{"compound": "tetragonal Ta2Ni9Se (tantalum nickel selenide)", "space_group": "#123", "method": "ML-r²SCAN", "imaginary part of the interband dielectric function at 0.5 eV": 30.2}
{"compound": "hexagonal SrPdAs (strontium palladium arsenide)", "space_group": "#187", "method": "ML-r²SCAN", "imaginary part of the interband dielectric function at 0.5 eV": 3.11}
{"compound": "tetragonal BC4La3Sc21Si7", "space_group": "#123", "method": "ML-r²SCAN", "imaginary part of the interband dielectric function at 0.5 eV": 35.3}
{"compound": "CuTiIr2Ga", "space_group": "I-4m2", "method": "ML-r²SCAN", "imaginary part of the interband dielectric function at 0.5 eV": 34.4}
{"compound": "Hf2MgAlZn12", "space_group": "P42mc", "method": "ML-r²SCAN", "imaginary part of the interband dielectric function at 0.5 eV": 69}
{"compound": "AcIrGa", "space_group": "P63/mmc", "method": "ML-r²SCAN", "imaginary part of the interband dielectric function at 0.5 eV": 56}
{"compound": "Ba2HfZrAs4", "space_group": "P2/m", "method": "ML-r²SCAN", "imaginary part of the interband dielectric function at 0.5 eV": 3.09}
{"compound": "tetragonal Nb-V-Ni-Ru compound Nb5V5Ni2Ru8", "space_group": "#123", "method": "ML-r²SCAN", "imaginary part of the interband dielectric function at 0.5 eV": 97}
{"compound": "rhombohedral Sr-Mn-Ga-Pd compound Sr6Mn4Ga3Pd2", "space_group": "#166", "method": "ML-r²SCAN", "imaginary part of the interband dielectric function at 0.5 eV": 50}
{"compound": "rhombohedral Y-Pd-Au compound Y3Pd7Au2", "space_group": "#166", "method": "ML-r²SCAN", "imaginary part of the interband dielectric function at 0.5 eV": 80}
{"compound": "monoclinic Gd-Lu-Hf-Co compound Gd2LuHf3Co12", "space_group": "#11", "method": "ML-r²SCAN", "imaginary part of the interband dielectric function at 0.5 eV": 76}
{"compound": "orthorhombic Mg-In-Ag-Au compound Mg16In12Ag3Au", "space_group": "#47", "method": "ML-r²SCAN", "imaginary part of the interband dielectric function at 0.5 eV": 148}
{"compound": "orthorhombic Sc2PtP (scandium platinum phosphide)", "space_group": "#38", "method": "ML-r²SCAN", "imaginary part of the interband dielectric function at 0.5 eV": 15.3}
{"compound": "TiY8", "space_group": "I4/mmm", "method": "ML-r²SCAN", "imaginary part of the interband dielectric function at 0.5 eV": 60}
{"compound": "tetragonal Ta5Co4Ge4 (tantalum cobalt germanide)", "space_group": "#87", "method": "ML-r²SCAN", "imaginary part of the interband dielectric function at 0.5 eV": 64}
{"compound": "cubic AlRhSeZn", "space_group": "#216", "method": "ML-r²SCAN", "imaginary part of the interband dielectric function at 0.5 eV": 22.2}